As2 Ca1 O8 Zr1 (#13) by ML-r²SCAN => estimated energy gap 4.3 eV
Hf1 N6 Sc9 Se2 (#123) by ML-r²SCAN => estimated energy gap 0.0 eV
In1 Li1 Rh1 Sb1 (#129) by ML-GGA-PBEsol => estimated energy gap 0.0 eV
Be1 Hf2 Ti1 Zn3 (#63) by ML-r²SCAN => estimated energy gap 0.0 eV